Estimated by a model fitted to DFT

We ran surrogate HSE06 on Mg substituting for Hf immediately neighbouring Cd substituting for Hf in monoclinic HfO2 (P21/c) and found that its charge-conserving binding energy for Cd_Hf(-1) + Mg_Hf(0) → Cd_Hf–Mg_Hf(-1) is 1.02 eV.